Estimates, from a fitted model

Columns: ML-estimated band gap energy [eV]; ML-estimated formation enthalpy [eV/atom]; ML-estimated static dielectric constant; ML-estimated highest optical phonon frequency [cm-1]
Zn0.3Ga0.7P0.5S0.5: 2.5 -0.76 10 390
Sr0.3Ca0.7CeO3 [Pnma, no. 62]: 3.7 -3.55 24 650
SrSnSi2O6: 4.3 -2.88 10 1100
Li0.6K1.4O: 3.5 -1.49 10 410
Ge0.3Sn0.7O2 [P42/mnm, no. 136]: 3.8 -1.98 13 830
EuNaSbTe3: 0.9 -0.98 22 180
Ge7P11Rb3Zn: 1.5 -0.31 12 430
CsEuI3: 2.7 -1.85 6.7 120